Q: What does ML-r²SCAN+rVV10 give for the (0001) hexagonal Th₂CAs surface in P6₃/mmc, hexagonal?
A: The work function is 4.57 eV.

Q: What does ML-r²SCAN+rVV10 give for amorphous Ta–Al–Zr–O (24.6 at.% Ta, 4.2 at.% Al, 1.2 at.% Zr and 70.1 at.% O) (remark: a learned potential made the glass)?
A: The density ρ is 7.00 g/cm^3.

Task: estimate the ML-r²SCAN+rVV10 result for the (100) triclinic Be₂SiC₂ surface in P1̄, triclinic.
Answer: VBM depth below vacuum 4.09 eV

Q: What does ML-r2SCAN give for crystalline Hf₃TiC₄ on a ZrO₂ substrate (remark: a learned potential made the glass; this method failed a lab check)?
A: The metal gate effective work function is 4.57 eV.

Task: estimate the ML-RPBE result for the (131) orthorhombic YZn₂Pd surface in Cmcm, orthorhombic.
Answer: DFT (RPBE) adsorption energy for O* -1.64 eV

Task: estimate the ML-r²SCAN with HSE06 band edges result for the TaNi₂Ga/ZnTe(001) metal-semiconductor junction (remark: this method failed a lab check).
Answer: electron barrier height 1.29 eV

Q: What does ML-r²SCAN+U give for monoclinic LuHf₂O₄ in C2/c, monoclinic?
A: The G is 91 GPa.

Task: estimate the ML-r²SCAN+rVV10 result for cubic Ba₂CrO₄ in Im3̄m, cubic.
Answer: m_e* 2.9 m0

Task: estimate the ML-r²SCAN+rVV10 with HSE06 band edges result for CuAu(101) on Nb2O5(110) (B-type pentoxide structure).
Answer: electron barrier height 1.39 eV

Q: What does ML-HSE06 give for monoclinic Ti₂VO₅ in C2/c, monoclinic?
A: The estimated electronic band gap is 1.19 eV.

Q: What does ML-r²SCAN+rVV10 give for cubic ordered CdSe₀.₂₅S₀.₇₅ in P4̄3m, cubic?
A: The G is 15.6 GPa.

Q: What does ML-HSE06 give for monoclinic Ca(BF₄)F in C2/c, monoclinic?
A: The estimated electronic band gap is 9.71 eV.

Q: What does ML-r2SCAN give for trigonal Fr₃CoP₆IrAu₃ in P3̄m1, trigonal?
A: The G is 21.3 GPa.

Q: What does ML-DD-RSH-CAM with spin-orbit coupling give for cubic CsCaHfNbO₆ in F4̄3m, cubic?
A: The estimated electronic band gap is 4.93 eV.

Task: estimate the ML-PBEsol result for tetragonal NiPd₂Cd in P4/mmm, tetragonal.
Answer: ΔE_f -0.14 eV per atom

Task: estimate the ML-r2SCAN result for monoclinic PdSi₇O₁₆ in C2, monoclinic.
Answer: ε(0) 4.99

Task: estimate the ML-HSE06 result for substitutional vanadium on the niobium site in tetragonal ordered K₀.₂₅Rb₁.₇₅NbCl₅O in I4mm, tetragonal (remark: further charges may be stable).
Answer: E(+1/0) - E_VBM 0.49 eV

Q: What does ML-PBEsol give for the (101̄3) trigonal LiAu₃S₂ surface in P3̄m1, trigonal?
A: The VBM depth below vacuum is 5.38 eV.

Q: What does ML-r²SCAN with hybrid band edges give for the Al₂Hf₂O₇/InGaP₂ insulator-semiconductor interface (remark: a learned potential made the glass; this method failed a lab check)?
A: The conduction band offset (CBO, Al₂Hf₂O₇ minus InGaP₂) is 2.27 eV.

Q: What does ML-r2SCAN give for the Pd/InAlAs₂(110) metal-semiconductor junction?
A: The interfacial energy γ is -1.63 J/m².

Task: estimate the ML-r2SCAN result for an amorphous SiO₂/HfO₂ gate stack with 75% Ho–25% Ge oxide dipole layer (remark: a learned potential made the glass; this method failed a lab check; the HfO2 is largely crystalline).
Answer: ΔV_th -0.285 V

Q: What does ML-r²SCAN+rVV10 give for monoclinic K₂Np₂PuSe₆ in C2/m, monoclinic?
A: The ΔE_f is -1.77 eV per atom.

Q: What does ML-r2SCAN give for monoclinic K₃BaCaY₃Mn₄O₁₆ in Cm, monoclinic?
A: The incompressibility is 121 GPa.

Task: estimate the ML-r2SCAN result for rhombohedral ordered Sr₀.₄Ca₀.₆CdPb₂O₆ in R3, rhombohedral.
Answer: electronic contribution to the dielectric constant from r2SCAN 5.44